Machine-learning estimates, not calculations

| compound | functional | remark | result |
|---|---|---|---|
| MgBr₂ (0001) covered by Co₂MnGe (111) | surrogate r²SCAN+rVV10 | this method failed a lab check: work of separation | interface separation energy 0.45 J m⁻² |
| MnF₂ (110) covered by ScAlN₂ (110) [wurtzite (10-10)] | surrogate r²SCAN+rVV10 | - | interface separation energy 1.64 J m⁻² |
| In (101) covered by Sr₃SnO (110) | surrogate r²SCAN+rVV10 | - | interface separation energy 1.12 J m⁻² |
| CuNbO₃ (110) covered by Cu (100) | surrogate r²SCAN+rVV10 | this method failed a lab check: work of separation | interface separation energy 1.18 J m⁻² |
| Ta₂B (001) covered by YB₂ (112̄0) | surrogate r²SCAN+rVV10 | - | interface separation energy 3.63 J m⁻² |
| Fd-3m LaNi2(100) on P63mc GaN(10-10) | surrogate r²SCAN+rVV10 | this method failed a lab check: work of separation | interface separation energy 2.45 J m⁻² |
| Na(110) on YB-ended YB2(11−21) (aluminium diboride structure) | surrogate r²SCAN+rVV10 | this method has passed no lab check, and failed one on pairs that react | work of interfacial separation per unit area 0.94 J m⁻² |
| P63/mmc Hf2S(0001) on P63/mmc Os(0001) | surrogate r²SCAN+rVV10 | - | interface separation energy 5.45 J m⁻² |
| Ti₆O (101̄0) covered by tetragonal MoO₂ (001) | surrogate r²SCAN+rVV10 | - | interface separation energy 4.93 J m⁻² |
| R-3m CuInO2(01-12) on Pnnm OsP2(001) | surrogate r²SCAN+rVV10 | - | interface separation energy 1.74 J m⁻² |
| Pm-3m CoAl(100) on Pm-3m ScAl3(110) | surrogate r²SCAN+rVV10 | - | interface separation energy 5.44 J m⁻² |
| Pm-3m YAg(111) on C2/m TaAs2(10-1) | surrogate r²SCAN+rVV10 | - | interface separation energy 2.6 J m⁻² |
| K₃AuO (110) covered by HoHg (110) | surrogate r²SCAN+rVV10 | this method failed a lab check: work of separation | interface separation energy 1.05 J m⁻² |
| HfSiS (001) covered by W₂B (001) | surrogate r²SCAN+rVV10 | - | interface separation energy 2.78 J m⁻² |
| cubic CdSe (110) covered by TlBiS₂ (101̄4) | surrogate r²SCAN+rVV10 | - | interface separation energy 0.56 J m⁻² |
| R-3m KNdTe2(10-14) on Cmc21 Si2N2O(010) | surrogate r²SCAN+rVV10 | - | interface separation energy 1.52 J m⁻² |
| Ni₃Sn₄ (201̄) covered by MnSb (101̄1) | surrogate r²SCAN+rVV10 | - | interface separation energy 2.2 J m⁻² |
| Pm-3m TiRu(100) on P63/mmc LaSeF(10-14) | surrogate r²SCAN+rVV10 | this method failed a lab check: work of separation | interface separation energy 1.91 J m⁻² |
| LaCuOSe (101) covered by NiSi (111) | surrogate r²SCAN+rVV10 | this method failed a lab check: work of separation | interface separation energy 1.52 J m⁻² |
| TiO₂ (100) (P4₂/mnm) covered by ThGe (100) | surrogate r²SCAN+rVV10 | this method failed a lab check: work of separation | interface separation energy 1.11 J m⁻² |
| Fm-3m PaAs(100) on Fm-3m HoAs(100) | surrogate r²SCAN+rVV10 | - | interface separation energy 2 J m⁻² |
| W₂B (001) covered by LaPb₃ (100) | surrogate r²SCAN+rVV10 | - | interface separation energy 2.6 J m⁻² |
| Cu₃Al (021) covered by LaZn₅ (101̄0) | surrogate r²SCAN+rVV10 | - | interface separation energy 2.97 J m⁻² |
| MgTe₂ (100) covered by Ta₅B₆ (010) | surrogate r²SCAN+rVV10 | this method failed a lab check: work of separation | interface separation energy 1.34 J m⁻² |
| K₂PdCl₆ (110) covered by trigonal La₂O₃ (0001) | surrogate r²SCAN+rVV10 | - | interface separation energy 0.58 J m⁻² |
| Ni (100) covered by VNi₃ (112) | surrogate r²SCAN+rVV10 | - | interface separation energy 5 J m⁻² |
| P-3m1 PdTe2(0001) on Pmn21 WTe2(001) | surrogate r²SCAN+rVV10 | - | interface separation energy 0.34 J m⁻² |
| WC (101̄0) covered by NbAu₂ (112̄0) | surrogate r²SCAN+rVV10 | - | interface separation energy 3.93 J m⁻² |
| CsN₃ (110) covered by TiRu (100) | surrogate r²SCAN+rVV10 | this method failed a lab check: work of separation | interface separation energy 0.58 J m⁻² |
| LaRu₂ (111) covered by Pd (110) | surrogate r²SCAN+rVV10 | - | interface separation energy 3.78 J m⁻² |
| LaRh₂ (100) covered by Cu₆Sn₅ (001) | surrogate r²SCAN+rVV10 | - | interface separation energy 2.98 J m⁻² |
| A15 W (111) covered by Ni (111) | surrogate r²SCAN+rVV10 | - | interface separation energy 4.9 J m⁻² |